Estimates, from a fitted model

For each compound: ML-estimated formation enthalpy [eV/at.]; ML-estimated highest Γ-point phonon frequency [meV]; ML-estimated Debye temperature θ_D [kelvin]; ML-estimated Young's modulus [GPa]; ML-estimated mean atomic volume [Å³/atom]
Cu3Zn = -0.09 29.3 320 123 12.29
YbGe3 = -0.45 28.2 290 115 19.58
intermetallic CrPd2 = -0.11 27.3 330 189 14.37
intermetallic Fe7Sn3 = 0.03 31.8 290 114 14.36
indium oxyiodide = -1.29 71.1 180 44.2 24.8
Ti4C5 (titanium carbide) = -0.79 99.4 880 408 10.38
LiO6TaYYb = -3.46 99.7 440 185 11.99
Zn0.9Na0.1O (zinc sodium oxide) = -1.80 74.8 410 101 12.32
Sr2Cu9O14 (strontium copper oxide) = -1.12 78.8 380 113 11.60
K2MnO3 (C2/m) = -1.90 85.8 360 66 15.37
intermetallic SrSc = 0.01 21.0 210 29.9 38.1
Hf6Zn9N14 = -1.02 86.5 430 228 11.81
Br6Cl4Cu3Os = -0.54 46.5 140 20.6 25.6
EuO2 (europium oxide) = -2.91 64.8 390 156 13.14
Co0.8Ni0.2As2.92 (cobalt nickel arsenide) = -0.23 40.6 400 200 17.04
Ag3AsSe4 = -0.11 33.3 160 31.6 24.7
cesium metaphosphate = -2.58 143 230 29.8 18.75
Ba2CeSm4Te10 = -1.71 20.9 180 53 35.0
Mo0.82W0.18Te2 (molybdenum tungsten telluride) = -0.28 35.7 190 67 25.0
rhodium phosphate = -1.79 136 490 146 11.41
cubic Cu8GeTe6 (F-43m, no. 216) = -0.15 28.3 210 59 21.8
Cu0.5Ni0.5AsH4O5.5 = -1.18 341 430 70 9.53
manganese tetrafluoride = -2.33 85.8 310 42.2 12.35
Ca4Sb3 (calcium antimonide) = -1.12 27.2 230 54 30.3